orthorhombic CaWON2 [Pmc2_1]
functional: ML-DFT-HSE06
electronic dielectric constant: 7.2

monoclinic SrHfVO5 [C2/c]
functional: ML-r²SCAN+U and HSE06
electronic dielectric constant: 3.9

RbBa7Sb23 [C2/m]
functional: ML-DFT-r2SCAN
r2SCAN high-frequency relative permittivity: 13

tetragonal Na4ZrS4 [P4_2/nmc]
functional: ML-DFT-HSE06
electronic dielectric constant: 3.4

monoclinic SrAg2SiSe2O2 [C2]
functional: ML-r²SCAN and r²SCAN+rVV10
electronic dielectric constant: 5.3

La4Y2O9 [I4/m]
functional: ML-DFT-HSE06
electronic dielectric constant: 3.7

monoclinic Rb2Si8S11 [P2/c]
functional: ML-DFT-r2SCAN
r2SCAN high-frequency relative permittivity: 4.6

monoclinic Ba6Sc2Al4O15 [Cc]
functional: ML-DFT-r2SCAN
r2SCAN high-frequency relative permittivity: 3.7